Surrogate-model predictions

I4/mmm NbGa₃(112) on C2/m TaSb₂(10-1) by ML-r2SCAN+rVV10 -> work of separation W_sep 1.44 J/m2
F-43m SiC(110) on Pnma ScAlO₃(001) by ML-r2SCAN+rVV10 -> work of separation W_sep 3.79 J/m2
Fm-3m Al(111) on Fm-3m BaTe(100) by ML-r2SCAN+rVV10 (remark: this method failed a lab check: work of separation) -> work of separation W_sep 0.53 J/m2
P4/mmm TiAlN₂(110) [rock salt (100)] on I4/mmm In(001) by ML-r2SCAN+rVV10 -> work of separation W_sep 0.85 J/m2
P2₁/c BaO₂H₂(001) on Fm-3m BaF₂(111) by ML-r2SCAN+rVV10 -> work of separation W_sep 0.57 J/m2
Fm-3m Ir₂P(111) on P-62m Pt₂Ge(10-10) by ML-r2SCAN+rVV10 -> work of separation W_sep 3.35 J/m2
Tl(0001)/Nb-terminated NbB₂(0001) interface by ML-r2SCAN+rVV10 (remark: this method has passed no lab check, and failed one on pairs that react) -> work of separation W_sep 2.39 J/m2
Pm-3m TiRu(110) on Fm-3m TiC(100) by ML-r2SCAN+rVV10 -> work of separation W_sep 3.58 J/m2
P6₃/mmc Pt₂B(0001) on I4/mmm WSi₂(101) by ML-r2SCAN+rVV10 -> work of separation W_sep 3.89 J/m2
Hf(0001) on PdSi(111) (MnP structure) by ML-r2SCAN+rVV10 (remark: this method has passed no lab check, and failed one on pairs that react) -> work of separation W_sep 3.98 J/m2
Ce(001)/HfSiO₄(101) interface by ML-r2SCAN+rVV10 (remark: this method failed a lab check: a work of adhesion's change between two substrates) -> work of separation W_sep 1.92 J/m2
Fm-3m Co₂FeGa(100) on Pm-3m BaNbO₃(100) by ML-r2SCAN+rVV10 -> work of separation W_sep 3.28 J/m2
Pm-3m LaPd₃(110) on I4/m Nb₅Se₄(100) by ML-r2SCAN+rVV10 -> work of separation W_sep 1.33 J/m2
Fm-3m ThP(100) on I4/m Ta4N5(100) by ML-r2SCAN+rVV10 -> work of separation W_sep 1.95 J/m2
Pnma MoO₃(100) on Fm-3m LaP(100) by ML-r2SCAN+rVV10 -> work of separation W_sep 0.88 J/m2
I4/mmm La₂BiO₂(101) on Fm-3m Au(110) by ML-r2SCAN+rVV10 -> work of separation W_sep 1.56 J/m2
Pm-3m TbHg(100) on Fm-3m ScSe(100) by ML-r2SCAN+rVV10 -> work of separation W_sep 1.63 J/m2
Fm-3m YB12(100) on F-43m ZnS(110) by ML-r2SCAN+rVV10 (remark: this method failed a lab check: work of separation) -> work of separation W_sep 1.01 J/m2
Fddd TiGe2(010) on I4/mcm CuAl2(110) by ML-r2SCAN+rVV10 -> work of separation W_sep 2.2 J/m2
P6₃/mmc Ti₂AlN(0001) on P6₃/mcm Hf₅Ge₃(0001) by ML-r2SCAN+rVV10 -> work of separation W_sep 4.09 J/m2
Fm-3m Al(111) on Immm CsS(010) by ML-r2SCAN+rVV10 (remark: this method failed a lab check: work of separation) -> work of separation W_sep 0.84 J/m2
Fm-3m ThGe(100) on Imm2 SrSi₆N₈(100) by ML-r2SCAN+rVV10 (remark: this method failed a lab check: work of separation) -> work of separation W_sep 1.86 J/m2
Cmcm YBO₃(100) on F-43m LuNiSb(110) by ML-r2SCAN+rVV10 -> work of separation W_sep 2.05 J/m2
Cmcm TaB(001) on P-6m2 WN(0001) by ML-r2SCAN+rVV10 -> work of separation W_sep 5.96 J/m2